Estimates from a network trained on simulations for real and hypothetical materials.

ML-r²SCAN with HSE06 band edges run on YCu2 contact to GaAs (001) (remark: this method failed a lab check) finished: electron barrier = 0.29 eV
ML-DFT-r2SCAN run on Sc3In2FeSnAu3 [P4/nmm] finished: formation energy = -0.59 eV per atom
ML-r²SCAN+rVV10 run on TlCuBa2 (101) [No. 129] finished: work function = 2.37 eV
ML-HSE06 on a learned potential's paths run on BeO [Fm-3m], O migration by the vacancy mechanism, charge: -2, path: the easiest finished: migration barrier = 2.04 eV
ML-r²SCAN+rVV10 run on C8H8N2OS [No. 2] finished: mean electron effective mass = 5.0 electron masses
ML-r²SCAN with HSE06 band edges run on AgNb(AsO4)2 [No. 164], V_As defect, at the allowed chemical potentials that minimize its formation energy (remark: further charges may be stable) finished: formation energy with Fermi level in mid gap = 5.49 eV
ML-DFT-HSE06 run on Ba2NI [No. 166] finished: estimated band gap = 1.94 eV
ML-DFT-HSE06 run on Se42Te36Ge12As10 glass (remark: a learned potential made the glass) finished: estimated gap without tail states = 1.73 eV
an ML model of a dielectric-dependent hybrid with spin–orbit coupling run on β-AlGa0.5In0.5O3/β-Al0.25In0.5Ga1.25O3 heterojunction on a (−201) β-In0.25Ga1.75O3 substrate (remark: this method failed a lab check) finished: hole barrier from the first layer into the second = -0.17 eV
ML-r²SCAN with HSE06 band edges run on Ti3AlC2 on c-BN(001) (remark: this method failed a lab check) finished: electron barrier = 2.31 eV
ML-r²SCAN+rVV10 run on Na5CuBi2 [No. 166] finished: estimated band gap = 0.46 eV
ML-r²SCAN+rVV10 with HSE06 band edges run on P63mc BeO(0001)A on Pnma LaRhO3(110) finished: valence offset (film less substrate) = -2.59 eV